Q: What does ML-r2SCAN give for TiMo6 (R-3m)?
A: The interband imaginary permittivity ε″ at 2 eV is 29.3.

Task: estimate the ML-r2SCAN result for TaTi4Co4Ni18 (P2/c).
Answer: interband imaginary permittivity ε″ at 2 eV 34.2

Task: estimate the ML-r2SCAN result for Co2RhIr2 (P-3m1).
Answer: interband imaginary permittivity ε″ at 2 eV 31.4

Q: What does ML-r2SCAN give for Sr4Co14Ni3Pt3 (R-3m)?
A: The interband imaginary permittivity ε″ at 2 eV is 19.7.

Q: What does ML-r2SCAN give for ScTi2NbN4 (R-3m)?
A: The interband imaginary permittivity ε″ at 2 eV is 3.24.

Q: What does ML-r2SCAN give for Au6AlGe (I4/mmm)?
A: The interband imaginary permittivity ε″ at 2 eV is 17.7.

Q: What does ML-r2SCAN give for SrCaAl5Pd2Pt2 (Pnma)?
A: The interband imaginary permittivity ε″ at 2 eV is 12.0.

Q: What does ML-r2SCAN give for Ba2Ni6Sb3 (P-62m)?
A: The interband imaginary permittivity ε″ at 2 eV is 15.4.